Approximate values from a learned model for possibly hypothetical materials:

We ran ML-r²SCAN+rVV10 on rhombohedral Ga₂KCsCl₈ (R3̄) and found that its ab-plane effective electron mass is 0.5 m_e. When Rb2CeMo3O12 (R-3m) is calculated with ML-r²SCAN, the ab-plane effective electron mass is 15 m_e.